Learned estimates of DFT results (not calculations).

[ML-r2SCAN+rVV10] ordered HgSe0.5S1.5 (#156), neutral mercury-site vacancy, Hg-rich: formation energy E_f = 1.25 eV
[ML-DFT (r2SCAN)] BaSc3Zn12Pd5 (#186), neutral palladium-site vacancy, Pd-rich: formation energy E_f = 1.76 eV
[ML-r2SCAN+rVV10] ordered Tl2Te0.5Se2.5 (#2), neutral tellurium-site vacancy, Te-rich: formation energy E_f = 1.28 eV
[ML-DFT (r2SCAN)] Sc4Fe3Si2Ge2S3 (#55), neutral scandium-site vacancy, Sc-rich: formation energy E_f = 3.50 eV
[ML-DFT (r2SCAN)] BaPt4P6 (#89), neutral barium-site vacancy, Ba-rich: formation energy E_f = 4.38 eV
[ML-DFT (r2SCAN)] MgRuAs (#62), neutral magnesium-site vacancy, Mg-rich: formation energy E_f = 1.42 eV
[ML-DFT (r2SCAN)] ZrGa (#129), neutral gallium-site vacancy, Ga-rich: formation energy E_f = 2.38 eV
[ML-DFT (r2SCAN)] LuAu3 (#59), neutral lutetium-site vacancy, Lu-rich: formation energy E_f = 3.94 eV
[ML-DFT-PBEsol] HfNb4C4N (#139), neutral nitrogen-site vacancy, N-rich: formation energy E_f = 1.76 eV
[ML-r2SCAN+U] SrSnO3 (#194), neutral oxygen-site vacancy, O-rich: formation energy E_f = 4.10 eV
[ML-DFT (r2SCAN)] Pt3Cu4Ca4 (Immm), neutral Pt vacancy, Pt-rich: formation energy E_f = 2.03 eV
[ML-DFT (r2SCAN)] BaAuZn2 (#63), neutral barium-site vacancy, Ba-rich: formation energy E_f = 2.48 eV
[ML-DFT (r2SCAN)] GdPd2Zr3 (#191), neutral zirconium-site vacancy, Zr-rich: formation energy E_f = 2.28 eV
[ML-DFT (r2SCAN)] NiHf5O8 (#164), neutral oxygen-site vacancy, O-rich: formation energy E_f = 5.72 eV
[ML-r2SCANh] Y2PbS (#141), neutral sulfur-site vacancy, S-rich: formation energy E_f = 5.11 eV
[ML-DFT (r2SCAN)] Pd2Ir3 (Immm), neutral Ir vacancy, Ir-rich: formation energy E_f = 1.20 eV